Zn(0001) coating on SnO2(110) by ML-r2SCAN+rVV10 with HSE06 band edges -> Schottky barrier height for electrons -0.43 eV
TaNi2Ga contact to ZnO(0001) by ML-r2SCAN with HSE06 band edges (remark: this method failed a lab check) -> Schottky barrier height for electrons -0.74 eV
Ni5Te3 (Pmmn) by ML-HSEsol -> formation energy -0.16 eV atom⁻¹
Zr3ZnAl5 (P-3m1), (01-12) surface by ML-DFT-r2SCAN -> γ_surf 1.74 J/m2
Fr3Rb3Mn2BeI12 (P63/mmc) by ML-r2SCAN+U+rVV10 -> conduction-band effective mass 1.55 m₀
La0.9Sr0.1O1.45/4H-SiC insulator-semiconductor interface by ML-r2SCAN with hybrid band edges (remark: a learned potential made the glass; this method failed a lab check) -> conduction band step from 4H-SiC to La0.9Sr0.1O1.45 -0.06 eV
Au6SnIn (P4/mmm) by ML-DFT-r2SCAN -> G 12.4 GPa
MnO(100) (Fm-3m) on a La4O4Se3(100) (Amm2) substrate by ML-r2SCAN+rVV10 with HSE06 band edges -> valence band step from La4O4Se3 to MnO 0.20 eV
Ir with Cd in solid solution (450 K) by ML-DFT-r2SCAN -> GB segregation free energy -0.84 eV
CaTe2O5 (P21/c), (010) surface by ML-r2SCAN+rVV10 -> γ_surf 0.50 J/m2
C9H6N6 (P-1) by ML-r2SCAN+rVV10 -> G 6.2 GPa
cubic Pr2O3, vacancy-mediated Pr self-diffusion, ion charge: 3, path: the easiest by ML-r2SCAN on a learned potential's paths -> Em 2.37 eV
Na(110) on GeO2(0001) (quartz structure) by ML-r2SCAN+rVV10 with HSE06 band edges -> Schottky barrier height for electrons 0.14 eV
K2Te5 (C2/m) by ML-r2SCAN+rVV10 (remark: without LO-TO splitting) -> top zone-centre optical mode 170 1/cm
CuZrF6 (Immm) by ML-r2SCAN and HSE06 -> static k value 7.2
Na2Ba4Ge7Sb2S24 (P-1) by ML-DFT-HSE06 -> predicted band gap Eg 2.77 eV